Rough figures, taken from calculations and perturbed at random

With approximate DFT-HSE06, we obtain for a pair made of S on a lattice site and Sb on a lattice site in c-Si a binding energy of the complex (isolated defects minus complex) for neutral defects of 0.87 eV.
Calculations on Cl on O's site next to Ge on Al's site in α-Al2O3 (R-3c) with approximate DFT-HSE06 yield a binding energy of the complex (isolated defects minus complex) for Fermi energy at the valence band edge of -0.61 eV.
Calculations on Ba on Hf's site next to Ta on Hf's site in monoclinic HfO2 (P21/c) with approximate DFT-HSE06 (remark: the host may rearrange around Ba_Hf–Ta_Hf(+1); the host may rearrange around Ba_Hf(0)) yield a binding energy of the complex (isolated defects minus complex) for Ba_Hf^{×} + Ta_Hf^{•} -> (Ba_Hf–Ta_Hf)^{•} of 0.14 eV.